Approximate values: calculated results with some random noise added.

System: a defect pair of substitutional O on the As site and substitutional O on the As site in aluminum arsenide (AlAs) (remark: the host may rearrange around O_As–O_As(0)); functional: approximate r2SCAN meta-GGA; binding energy (positive if they attract) (O_As(0) + O_As(0) → O_As–O_As(0)): about 1.63 eV.
With exchange and correlation described by approximate r²SCAN+rVV10 with HSE06 band edges, the conduction offset (film less substrate) for the monoclinic Cu2SiS3(010)/rhombohedral SrZrN2(10-14) heterojunction is 1.4 eV.
When the N–vacancy pair moving on the O sublattice in β-gallium oxide (C2/m, no. 12, 1- charge state) is treated with approximate HSE06 hybrid DFT, the top of the highest hop in which the guest moves is 4.1 eV.
Evaluating the segregation energy (from the interior of Ge) for substitutional Be on Ge or Si sites at the Ge/Si(111) interface (1.95 x 10^14 cm^-2) with approximate HSE06 hybrid DFT gives about 0.11 eV.
